Estimates for ideal, clean interfaces

| Formula | Functional | Work of separation per unit area [J/m²] |
|---|---|---|
| cubic TaN (100) grown on cubic CoAl (100) | ML-predicted r²SCAN+rVV10 | 4.19 |
| orthorhombic IrSi (011) grown on hexagonal SrAg5 (10-10) | ML-predicted r²SCAN+rVV10 | 2.4 |